ML-r²SCAN+rVV10 predicts that Cs2PbS4Zn2 (Fmm2) has a hole effective mass m_p* of 1.21 m0.

ML-r²SCAN gives amorphous Si77Ta16Y7 oxide (remark: a learned potential made the glass) an estimated E_g (with band tails) of 4.18 eV.

ML-r²SCAN+rVV10 gives the (10-1) surface of CsSc3Te5 (P21/m) (from the bulk band edges) an ionization energy of 4.22 eV.

ML-r²SCAN predicts that BaCa7Mn15BeP16 (Cm) has an estimated band gap of 0.46 eV.

ML-r²SCAN+rVV10 gives P4/mbm Hf3Si2(100)/P42/mnm SnO2(100) (remark: this method failed a lab check) a separation work of 4.32 J m⁻².

ML-r²SCAN+rVV10 predicts that K2Pu3S6 (C2/m) has a ΔH_f of -1.93 eV/atom.

an ML model of a learned potential predicts that amorphous Si57Ti43 oxynitride with 12% N has a density (d) of 2.96 g cm⁻³.

ML-HSE06+SOC gives the InxGa1−xAs (x = 0.3125)–AlAs1−xSbx (x = 0.5) heterointerface grown on GaSb(110) (remark: this method failed a lab check) a conduction-band edge of the second layer above that of the first layer of 1.27 eV.

ML-r²SCAN gives a Rh12SiY4(211) slab (Im-3m) a work function φ of 3.97 eV.

ML-r²SCAN+rVV10 predicts that a-Hf21Se79 (remark: a learned potential made the glass) has an elastic modulus (E) of 26.0 GPa.

ML-r²SCAN+rVV10 gives Cl2H10P2PdSi2 (P4/mnc) a conduction-band effective mass of 0.81 m0.

ML-HSE06 gives Cs2GaKP2 (Ibam) an estimated band gap of 1.82 eV.

ML-r²SCAN, quasi-harmonic to first order gives N4WY2 (Pnma) a mean linear thermal expansion coefficient at 300 K from r2SCAN of 5.6 10⁻⁶/K.

ML-r²SCAN predicts that the HfO2–Nb3Lu interface, with 2 O/nm² at the interface (remark: a learned potential made the glass) has an unrelaxed W_ad of 3.69 J m⁻².

ML-r²SCAN predicts that As12Au (Im-3) has a bulk resistivity at room temperature of 76 μΩ cm.

ML-r²SCAN+rVV10 with HSE06 band edges predicts that ML MoTe2 supported on Au(111) (remark: this method failed a lab check) has an electron Schottky barrier of 0.62 eV.

ML-r²SCAN gives the ZrO2–Cd3Ta interface (remark: a learned potential made the glass) an unrelaxed W_ad of 0.82 J m⁻².

ML-PBEsol gives Zr9Ta10Co10B15Rh6 (P-6m2) a shear modulus of 131 GPa.

ML-r²SCAN predicts that amorphous SiO2/HfO2 with an oxide layer of 75% Al and 25% Pr (remark: a learned potential made the glass; this method failed a lab check; the HfO2 is largely crystalline) has a Vth change of -0.139 V.

ML-r²SCAN+rVV10 with HSE06 band edges gives Fd-3m LaRh2(100) on Pnma Sb2Se3(100) (remark: this method failed a lab check) an electron Schottky barrier of 0.59 eV.

ML-PBEsol+U gives Bi2IrMgO6 (P21/c) a static dielectric constant of 41.9.

ML-r²SCAN gives Mg and Rh on each other's sites in MgRh2Cu2 (I4/mmm) (charge: 0) a total energy change on exchanging the positions of two nearby atoms of 0.75 eV.

ML-r²SCAN gives InPdRuSn (Pmmm) a ΔH_f of -0.24 eV/atom.

ML-r²SCAN predicts that a Ga4LiMg4V2Y4(001) slab (P4/mmm) has a surface energy σ of 0.96 J m⁻².

an ML model of a dielectric-dependent hybrid+SOC predicts that SrGeO3/KTaO3 on Ba0.5Pb0.5TiO3(001) (remark: this method failed a lab check) has a conduction-band edge of the second layer above that of the first layer of 1.28 eV.

ML-r²SCAN with HSE06 band edges gives C(O) in tetragonal lithium metaborate (at the chemical potential limit most favorable to the defect) (remark: further charges may be stable) a midgap formation energy of 4.29 eV.

ML-r²SCAN predicts that Si5Sn4 (Cmce) has a bulk resistivity at room temperature of 30.8 μΩ cm.

ML-r²SCAN predicts that CaMg8Ni4 (I4/mmm) has an ω_p of 4.47 eV.

ML-r²SCAN gives an Ag2Cu9La(01-18) slab (R-3m) a work function φ of 3.85 eV.

ML-HSE06 gives C(P) in AgIn2PSe2 (I-4m2) (remark: further charges may be stable) an acceptor ionization energy (0/-) of 0.05 eV.

ML-r²SCAN gives In and Ir on each other's sites in Ti2IrIn (I4/mmm) (charge: 0) a total energy change on exchanging the positions of two nearby atoms of 1.15 eV.

ML-r²SCAN+rVV10 gives P63mc CdSe(0001)A/Fd-3m Sn(110) (remark: this method failed a lab check) a separation work of 0.88 J m⁻².